## OsIr3 (space group No. 221)
ML-DFT-r2SCAN results
remark: without LO-TO splitting
highest zone-center phonon frequency: 180 cm-1

## Na3Tm2InSe6 (space group No. 12), vacancy on the indium sublattice, optimal growth conditions for forming the defect
ML-r2SCAN+rVV10 with HSE06 band edges results
remark: further charges may be stable
formation energy with Fermi level in mid gap: 1.70 eV

## K3NaZr4Ag12S16 (space group No. 154)
ML-r2SCAN+rVV10 results
hole mass: 1.16 m_e

## amorphous P0.9La0.1O2.4/single-layer MoS2
ML-r2SCAN with hybrid band edges results
remark: a learned potential made the glass; this method failed a lab check
electron barrier: 3.14 eV

## Rb3Cu5Se5 (space group No. 129)
ML-r2SCAN+rVV10 results
bulk modulus: 36.9 GPa

## KMo5SeTe9 (space group P-1)
ML-DFT-r2SCAN results
shear modulus: 15.0 GPa

## SrCaBaAsP (space group No. 36), (110) facet, from the bulk band edges
ML-DFT-r2SCAN results
ionization energy: 3.11 eV

## Sc3PN (space group No. 63)
ML-DFT-r2SCAN results
plasma frequency: 2.70 eV

## La8Sb5C (space group No. 82)
ML-DFT-PBEsol results
bulk modulus: 58 GPa

## Na6NbSi3Ag3S13 (space group Fdd2)
ML-DFT-r2SCAN results
bulk modulus: 29.1 GPa

## AlSiAsS (space group No. 156)
ML-DFT-r2SCAN results
electronic permittivity: 6.95

## Ta2C (space group P-3m1)
ML-DFT-r2SCAN results
mean linear thermal expansion at 300 K: 4.4 ppm/K